# Approximate values from a learned model for materials that may not exist (not simulated directly)

SnZnTl2S4 in I-42m, #121, at 300 K / ML-r2SCAN+rVV10 / κ-weighted median phonon relaxation time: 1.99 ps
Sn5Tl4S12 in P-1, #2, at 300 K / ML-r2SCAN+rVV10 / κ-weighted median phonon relaxation time: 4.8 ps
AcBr3 in R-3, #148, at 300 K / ML-r2SCAN+rVV10 / κ-weighted median phonon relaxation time: 9.9 ps
MoLaO4F in P2_1/c, #14, at 300 K / ML-DFT (r2SCAN) / κ-weighted median phonon relaxation time: 3.96 ps
Ba2NiN2 in I4/mmm, at 300 K / ML-DFT (r2SCAN) / κ-weighted median phonon relaxation time: 8.5 ps
Mg3SrSb2O9 in P-1, at 300 K / ML-DFT (r2SCAN) / κ-weighted median phonon relaxation time: 9.3 ps
Al4MgO7 in C2/c, #15, at 300 K / ML-DFT (r2SCAN) / κ-weighted median phonon relaxation time: 6.8 ps
GaInCoO4 in Imma, #74, at 300 K / ML-r2SCAN+U / κ-weighted median phonon relaxation time: 42 ps
SnAu2BaSe4 in P-42_1c, #114, at 300 K / ML-DFT (r2SCAN) / κ-weighted median phonon relaxation time: 10.9 ps
GaCa2SbO6 in P2_1/c, #14, at 300 K / ML-r2SCAN+U / κ-weighted median phonon relaxation time: 7.5 ps
CaZrSi2O7 in C2, at 300 K / ML-DFT (r2SCAN) / κ-weighted median phonon relaxation time: 1.82 ps
SrTe2O5 in P2_1/c, #14, at 300 K / ML-DFT (r2SCAN) / κ-weighted median phonon relaxation time: 8.4 ps